Estimated by a model fitted to DFT

Within ML-HSE06, the nearest-neighbour configuration of Nb substituting for Hf and one Na atom in an interstitial position in monoclinic HfO2 (remark: shallow levels aren't counted) is found to have an energy of the 0/-1 transition above the valence band top of 5.64 eV.